# Output of a DFT surrogate for real and hypothetical materials

Calculations on CuMgIrO4 [Imma] with ML-r2SCAN yield an estimated band gap including spin-orbit coupling of 0.0 eV.

With ML-HSE06, we obtain for Ca2Th2Ti4N7 [Pmmn] an estimated band gap including spin-orbit coupling of 0.0 eV.

Calculations on VPtAs [F-43m] with ML-r2SCAN yield an estimated band gap including spin-orbit coupling of 0.0 eV.

Calculations on YCrRu2O8 [P2/c] with ML-r2SCAN+U yield an estimated band gap including spin-orbit coupling of 0.2 eV.